Neural-network predictions for materials that may not exist.

Zr6Sn7O26 (P21) | ML-HSE06, on the structure from r2SCAN | HSE06 electronic dielectric constant: 4.1
Dy₂MnNiO₆ (R3), T = 300 K | ML-r2SCAN+U | isotopically pure κ_ph: 6 W m-1 K-1
C₁₆H₆O₈Pb₂ (C2/m), fluorine atom occupying an oxygen lattice site | ML-r2SCAN+rVV10 with HSE06 band edges (remark: further charges may be stable) | donor level (0/+) above E_v: 2.3 eV
YPdCuGa2 (I-4m2) | ML-DFT (r2SCAN) | E_f: -0.6 eV per atom